Surrogate-model predictions

{"formula": "Mo(110) covered by NbAu2(10-10)", "xc": "ML-r2SCAN+rVV10", "work of separation W_sep [J/m^2]": 4.88}
{"formula": "Y6WO12(10-11) covered by Ag2BaGeS4(110)", "xc": "ML-r2SCAN+rVV10", "work of separation W_sep [J/m^2]": 1.55}
{"formula": "AlInN2(100) [wurtzite (11-20)] covered by CsPbCl3(100)", "xc": "ML-r2SCAN+rVV10", "work of separation W_sep [J/m^2]": 1.26}
{"formula": "P-3m1 Ge2As2Te5(0001) on Fm-3m K2PtCl6(111)", "xc": "ML-r2SCAN+rVV10", "work of separation W_sep [J/m^2]": 0.31}
{"formula": "BaMg2As2(0001) covered by Sn(110)", "xc": "ML-r2SCAN+rVV10", "remark": "this method failed a lab check: work of separation", "work of separation W_sep [J/m^2]": 0.69}
{"formula": "TaIr3(110) covered by Pt(100)", "xc": "ML-r2SCAN+rVV10", "work of separation W_sep [J/m^2]": 6.08}
{"formula": "Pt(110) covered by Sc2C(10-10)", "xc": "ML-r2SCAN+rVV10", "work of separation W_sep [J/m^2]": 4.97}
{"formula": "K2PtS2(011) covered by Pd4Se(100)", "xc": "ML-r2SCAN+rVV10", "remark": "this method failed a lab check: work of separation", "work of separation W_sep [J/m^2]": 1.18}
{"formula": "NiSb(10-10) covered by YP(100)", "xc": "ML-r2SCAN+rVV10", "work of separation W_sep [J/m^2]": 0.82}
{"formula": "NaCl(100) covered by RbLuS2(0001)", "xc": "ML-r2SCAN+rVV10", "work of separation W_sep [J/m^2]": 0.13}
{"formula": "GeAsSe(001) covered by NbAs(103)", "xc": "ML-r2SCAN+rVV10", "remark": "this method failed a lab check: work of separation", "work of separation W_sep [J/m^2]": 0.41}
{"formula": "P213 PtAl(110) on R-3c Ni3C(01-12)", "xc": "ML-r2SCAN+rVV10", "work of separation W_sep [J/m^2]": 3.73}
{"formula": "HoN(100) covered by ZrN(100)", "xc": "ML-r2SCAN+rVV10", "remark": "this method failed a lab check: work of separation", "work of separation W_sep [J/m^2]": 1.48}
{"formula": "BAs(100) covered by CaTe(100)", "xc": "ML-r2SCAN+rVV10", "work of separation W_sep [J/m^2]": 0.54}
{"formula": "P63/mmc La(0001) on P63/mmc Li3P(10-10)", "xc": "ML-r2SCAN+rVV10", "remark": "this method failed a lab check: work of separation", "work of separation W_sep [J/m^2]": 0.95}
{"formula": "ZnO(0001)A covered by AuSn(0001)", "xc": "ML-r2SCAN+rVV10", "remark": "this method failed a lab check: work of separation", "work of separation W_sep [J/m^2]": 1.8}